BiP3O6 (P-1)
functional: ML-r2SCAN+rVV10
estimated band-gap energy: 2.90 eV

K2Ca2Ge2O7 (P-31m), (0001) surface
functional: ML-DFT-r2SCAN
E_surf: 0.72 J/m²

Mg₃P₂O₈(011)/Na₃AgO₂(001) interface
functional: ML-r2SCAN+rVV10 with HSE06 band edges
valence band offset ΔE_v (positive if lower in Na₃AgO₂): -4.23 eV

LaGa₂/gallium nitride (101̄0)
functional: ML-DFT-r2SCAN
interfacial energy per unit area (γ_int): 1.05 J/m²

amorphous Sn64Si16Ge16Se4 oxide
functional: ML-DFT-r2SCAN
remark: a learned potential made the glass
static k value: 11.5

orthorhombic Cu₆BaGe₂S₈ (Pbcm)
functional: ML-DFT-r2SCAN
isotropic average of the lattice thermal conductivity tensor at room temperature without isotopic disorder (phonon Boltzmann equation, r2SCAN meta-GGA): 0.90 W m-1 K-1

cubic IrCo₂₀Li₆N₂₇ (Fm3̄m), neutral nitrogen vacancy (V(N)), N-rich conditions
functional: ML-DFT-r2SCAN
energy of formation: -0.25 eV

YAl₀.₂₅In₀.₇₅O₃/strontium zirconate heterojunction, (001) orientation, at the in-plane lattice constant of KTaO₃
functional: an ML model of a dielectric-dependent hybrid + SOC
remark: this method failed a lab check
valence band offset ΔE_v (positive if lower in SrZrO₃): 0.58 eV

cubic ZnMo₃ (Pm3̄n), (210) surface
functional: ML-r2SCAN+rVV10
E_surf: 3.20 J/m²

orthorhombic cobalt antimonate (P222₁)
functional: ML-DFT-HSE06
clamped-ion dielectric permittivity ε(∞): 4.01

BaMgF4 (Cmc21), S on F's site
functional: ML-r2SCAN with HSE06 band edges
remark: further charges may be stable
donor level (+1/0) above E_v: 3.37 eV

orthorhombic CaTe₃ (Cmcm), migration of the calcium interstitial, path: the easiest
functional: ML-r2SCAN+rVV10 on a learned potential's paths
migration energy: 0.31 eV

tetragonal CoMn₂MgH₂O₈ (P4₂/m)
functional: ML-DFT-r2SCAN
remark: without LO-TO splitting
highest optical phonon frequency at Γ: 2898 cm^-1

tetragonal Fe₃As₄Pt₃O₉ (P4mm)
functional: ML-DFT-HSE06
estimated band-gap energy: 0.07 eV

orthorhombic Sn₂AsO₄Cl (Ama2)
functional: ML-DFT-r2SCAN
ε_s: 26.9

AlAs0.0625P0.6875Sb0.25/Al0.6875Ga0.3125As on GaAs(001)
functional: ML-HSE06 + SOC
remark: this method failed a lab check
valence band offset ΔE_v (positive if lower in Al₀.₆₈₇₅Ga₀.₃₁₂₅As): 0.07 eV

R-3c IrF3(01-12) on P63/mmc WSe2(0001)
functional: ML-r2SCAN+rVV10 with HSE06 band edges
valence band offset ΔE_v (positive if lower in WSe₂): -1.44 eV

monoclinic AlCu₅Si (C2/m)
functional: ML-DFT-r2SCAN
electrical resistivity at 300 K: 6.5 μΩ cm

iseite (Mo₃Mn₂O₈)
functional: ML-r2SCAN+U and HSE06
clamped-ion dielectric permittivity ε(∞): 5.88

tantalum diboride (101̄1) on top of cadmium diphosphide (100)
functional: ML-r2SCAN+rVV10 with HSE06 band edges
remark: this method failed a lab check
electron injection barrier: 1.01 eV

cesium(100) on top of magnesium oxide (100)
functional: ML-r2SCAN+rVV10 with HSE06 band edges
remark: this method failed a lab check
electron injection barrier: 2.14 eV

melt-quenched amorphous AlYSiOxNy (Al:Y:Si = 65:20:15, O:N = 50:50)
functional: ML-r2SCAN with HSE06's shift
remark: a learned potential made the glass; this method failed a lab check
estimated optical gap E_opt from Tauc extrapolation: 4.35 eV

orthorhombic ordered ThGe₀.₅Si₁.₅ (Pmmn)
functional: ML-DFT-r2SCAN
ΔE_f: -0.59 eV atom⁻¹

a-Ge₀.₇Hf₀.₃O₂ gate dielectric on 4H-SiC
functional: ML-r2SCAN with hybrid band edges
remark: a learned potential made the glass; this method failed a lab check
conduction band offset (Ge₀.₇Hf₀.₃O₂ minus 4H-SiC): 0.35 eV